Properties predicted by machine learning for real and hypothetical materials (not simulated directly)

compound  theory  work of adhesion W_adh for rigid separation [J m-2]
single-layer HfSe2/Co(0001) interface  ML-r²SCAN+rVV10  1.0
single-layer PtS2/Nb(110) interface  ML-r²SCAN+rVV10  5.1
single-layer SnSe2/In(101) interface  ML-r²SCAN+rVV10  0.9
single-layer MoS2/ZrSiTe interface  ML-r²SCAN+rVV10  0.3
single-layer WSe2/Pt3Sn(111) interface  ML-r²SCAN+rVV10  0.8
single-layer WSi2N4/Sn(101) interface  ML-r²SCAN+rVV10  0.3
monolayer antimonene on Cu(110)  ML-r²SCAN+rVV10  1.3
single-layer α-In2Se3 (octahedral In down)/Mo(111) interface  ML-r²SCAN+rVV10  4.3